Every entry in this file is a machine-learned estimate of what the listed functional would return, not a calculated or measured result. Some random noise has been added.

The interfacial dopant segregation energy obtained with surrogate r2SCAN for Ga at a site normally held by Ge at the interface between Ti5Si3 and Ge(110) (remark: an idealized interface) is -0.8 eV.
The surrogate r2SCAN interfacial segregation energy for an extra Co atom between lattice sites at the boundary between Si(001) and a film of Pb (remark: an idealized interface) is -1.2 eV.
For the segregation energy per dopant atom for an extra B atom between lattice sites sitting between the PdCu3 film and the Si(111) surface (remark: an idealized interface), the surrogate r2SCAN value is about -2.5 eV.
The surrogate r2SCAN number for the minimum segregation energy (interface minus semiconductor interior, at the most favourable site) of the S interstitial at the junction of SrSi (relaxed from COD 1538529) and Si(110) (remark: an idealized interface) is about -3.32 eV.
When an interstitial Zn atom at the buried interface of Pt-covered Ge(001) (remark: an idealized interface) is treated with surrogate r2SCAN, the interfacial segregation energy is about -2.33 eV.
When a single Sb atom replacing Ge at the interface between Li and Ge(111) (remark: an idealized interface) is treated with surrogate r2SCAN, the interfacial segregation energy (energy at the preferred interface site, taking the semiconductor interior as zero) is about -1.7 eV.
Evaluating the segregation energy for substitutional Ga on the Si site at the boundary between SiGe(001) and a film of NbRh3 (remark: an idealized interface) with surrogate r2SCAN gives -0.50 eV.
The surrogate r2SCAN data give the best-site segregation energy for one Al atom in an interstitial position sitting between the Pt (fcc) film and the Si(001) surface (remark: an idealized interface) as about -4.0 eV.
The segregation energy (final minus initial energy as the dopant leaves the semiconductor interior for the best interface site) that surrogate r2SCAN assigns to the Te_Si substitutional defect where W meets SiGe(001) (remark: an idealized interface) is -1.23 eV.
In the surrogate r2SCAN description of interstitial Na in the interfacial region of PtIn2/Si(111) (remark: an idealized interface), the interfacial segregation energy (energy at the preferred interface site, taking the semiconductor interior as zero) is -1.8 eV.
The surrogate r2SCAN prediction for the solute segregation energy (energy with the dopant at its preferred interface site less that with it in the semiconductor) of an extra H atom between lattice sites at the interface of BaGe on Si(111) (remark: an idealized interface) is -1.27 eV.
Surrogate r2SCAN dopant segregation energy for one Se atom in place of a host Si atom placed at the RhSi-on-Si(110) interface (remark: an idealized interface): -2.2 eV.
